Values estimated by a neural network for materials that may not exist.

When 1L Bi2Se3 supported on Cu(100) is calculated with ML-r2SCAN+rVV10, the unrelaxed work of separation is 1.5 J/m².

We ran ML-r2SCAN+rVV10 on monolayer MoTe2 on NiSi2(110) and found that its unrelaxed work of separation is 0.4 J/m².

We ran ML-r2SCAN+rVV10 on 1L BiOCl supported on VSe2 and found that its unrelaxed work of separation is 0.2 J/m².

We ran ML-r2SCAN+rVV10 on monolayer MoSSe (Se side down) on Ga(010) and found that its unrelaxed work of separation is 0.4 J/m².

When monolayer TiS3 on Al(100) is calculated with ML-r2SCAN+rVV10, the unrelaxed work of separation is 2.4 J/m².

When 1L MoTe2 supported on In(101) is calculated with ML-r2SCAN+rVV10, the unrelaxed work of separation is 0.4 J/m².

We ran ML-r2SCAN+rVV10 on monolayer GeS on Y(0001) and found that its unrelaxed work of separation is 4.8 J/m².

When monolayer MoSSe (S side down) on RhTe2 is calculated with ML-r2SCAN+rVV10, the unrelaxed work of separation is 0.3 J/m².

When 1L GeS supported on Rh(100) is calculated with ML-r2SCAN+rVV10, the unrelaxed work of separation is 3.8 J/m².

When 1L phosphorene supported on Ga(010) is calculated with ML-r2SCAN+rVV10, the unrelaxed work of separation is 1.1 J/m².

When 1L ZrS2 supported on As(01-12) is calculated with ML-r2SCAN+rVV10, the unrelaxed work of separation is 0.4 J/m².

When 1L α-In2Se3 (octahedral In down) supported on 1T-TaS2 is calculated with ML-r2SCAN+rVV10, the unrelaxed work of separation is 0.3 J/m².

We ran ML-r2SCAN+rVV10 on 1L SnSe2 supported on AuAl2(111) and found that its unrelaxed work of separation is 2.4 J/m².

When 1L SnO supported on Pd(100) is calculated with ML-r2SCAN+rVV10, the unrelaxed work of separation is 2.5 J/m².

We ran ML-r2SCAN+rVV10 on 1L PdSe2 supported on Ag(100) and found that its unrelaxed work of separation is 1.0 J/m².

We ran ML-r2SCAN+rVV10 on 1L BiOCl supported on Co(10-10) and found that its unrelaxed work of separation is 0.5 J/m².

When monolayer α-In2Se3 (octahedral In down) on Ca2N is calculated with ML-r2SCAN+rVV10, the unrelaxed work of separation is 2.8 J/m².

We ran ML-r2SCAN+rVV10 on monolayer MoSe2 on Pd(100) and found that its unrelaxed work of separation is 1.5 J/m².

We ran ML-r2SCAN+rVV10 on 1L MoS2 supported on Pd(111) and found that its unrelaxed work of separation is 1.5 J/m².

We ran ML-r2SCAN+rVV10 on monolayer Bi2Te3 on graphite and found that its unrelaxed work of separation is 0.3 J/m².

We ran ML-r2SCAN+rVV10 on monolayer antimonene on CoSi2(110) and found that its unrelaxed work of separation is 1.4 J/m².

When 1L WSi2N4 supported on PdBi2 is calculated with ML-r2SCAN+rVV10, the unrelaxed work of separation is 0.3 J/m².

We ran ML-r2SCAN+rVV10 on 1L GeSe supported on TiSe2 and found that its unrelaxed work of separation is 0.3 J/m².

We ran ML-r2SCAN+rVV10 on monolayer WS2 on NbSe2 and found that its unrelaxed work of separation is 0.3 J/m².